Surrogate-model predictions

Task: estimate the surrogate HSE result for Y on Hf's site next to interstitial Li in monoclinic HfO2 (space group P21/c).
Answer: pairing energy (positive means attraction) for (Y$_{Hf}$–Li$_{i}$)[+1] formed from Y$_{Hf}$[0] + Li$_{i}$[+1] 0.13 eV